Estimated by a model fitted to DFT

Crystal	System	Functional	Result
monoclinic HfO2	Sc on the Hf sublattice adjacent to N at an interstitial site	ML-HSE06	reaction energy gain for Sc_Hf(-1) + N_i(-1) → Sc_Hf–N_i(-2) -0.09 eV
wurtzite BeO	Cu_Be-V_Be pair	surrogate HSE06	reaction energy gain for Cu_Be(0) + v_Be(+1) → Cu_Be–v_Be(+1) 0.79 eV
bulk 2H-WS2	S_W-Na_i complex	estimated HSE06	binding energy, neutral complex from neutral partners 1.31 eV
crystalline InGaZnO4, with Ga and Zn ordered in rows	substitutional Be on the In site immediately neighbouring one Ba atom in place of a host Zn atom	estimated HSE06	charge-conserving binding energy for Ba_Zn(+1) + Be_In(0) → Ba_Zn–Be_In(+1) 1.35 eV
wurtzite GaN	single Cl interstitial directly beside the Ga monovacancy	ML-HSE06	binding energy for all-neutral constituents 4.53 eV
diamond cubic Si	Pd-on-Si substitution next to one Zn atom in place of a host Si atom	estimated HSE06	binding energy (positive if they attract) (Fermi level at the valence band's top) 1.55 eV
zinc-blende GaAs	Re on Ga's site next to interstitial O	estimated HSE06	binding energy for Re_Ga(+1) + O_i(0) → Re_Ga–O_i(+1) 0.26 eV
4H-SiC	complex of a Cl atom occupying a Si site and a Sn atom occupying a Si site	ML-HSE06	pair binding energy (Cl_Si(0) + Sn_Si(0) → Cl_Si–Sn_Si(0)) 0.2 eV